Surrogate-model predictions

compound, space group, case, functional, remark, result
HfZrO4, Pc, "Ga on Hf's site next to O on Hf's site, an ordered alloy", estimated hybrid DFT (HSE06), -, "complex binding energy (Fermi level at the conduction band minimum, energy cost of separating the pair) -0.61 eV"
beta-Ga₂O₃, C2/m, nearest-neighbor B_Ga–Oᵢ pair, surrogate hybrid DFT (HSE06), shallow levels aren't counted, (0/-2) CTL above the VBM 3.37 eV
Si, -, "C interstitial migration, -2 charge state", ML-estimated DFT (r2SCAN), -, migration barrier 0.66 eV
hexagonal La₂O₃, P3̄m1, nearest-neighbor C_La–Oᵢ pair, ML-predicted hybrid DFT (HSE06), -, "complex binding energy (C_La⁺¹ + Oᵢ⁰ ⇌ (C_La-Oᵢ)⁺¹, energy cost of separating the pair) 0.14 eV"
cubic diamond (C), -, nearest-neighbor Bi_C–V_C pair, ML-predicted hybrid DFT (HSE06), -, "complex binding energy (Bi_C⁻¹ + V_C⁻¹ ⇌ (Bi_C-V_C)⁻², energy cost of separating the pair) 10.11 eV"
wurtzite BeO, P6₃mc, nearest-neighbor Cl_O–Si_O pair, estimated hybrid DFT (HSE06), -, "complex binding energy (Cl_O⁺¹ + Si_O⁺⁴ ⇌ (Cl_O-Si_O)⁺⁵, energy cost of separating the pair) -1.63 eV"
rutile TiO₂, P4₂/mnm, nearest-neighbor Ga_Ti–Zn_Ti pair, surrogate hybrid DFT (HSE06), -, "complex binding energy (neutral defects, energy cost of separating the pair) 0.49 eV"
zinc-blende InP, F-43m, Ga on P's site next to Sr on In's site, surrogate hybrid DFT (HSE06), shallow levels aren't counted, (+1/0) CTL above the VBM 0.41 eV
GaN (gallium nitride), -, nearest-neighbor V_N–Gaᵢ pair, ML-hybrid DFT (HSE06), shallow levels aren't counted, (+1/0) CTL above the VBM 2.59 eV
ZnO (zinc oxide), -, nearest-neighbor As_O–Liᵢ pair, surrogate hybrid DFT (HSE06), -, "complex binding energy (As_O⁻¹ + Liᵢ⁺¹ ⇌ (As_O-Liᵢ)⁰, energy cost of separating the pair) 0.81 eV"
α-quartz SiO₂, -, nearest-neighbor F_O–Cuᵢ pair, surrogate hybrid DFT (HSE06), shallow levels aren't counted, (+3/+2) CTL below the CBM 7.17 eV
ordered zinc-blende Si₀.₅Ge₀.₅, F4̄3m, "vanadium interstitial migration, +2 charge state", ML-estimated DFT (r2SCAN), -, migration barrier 1.48 eV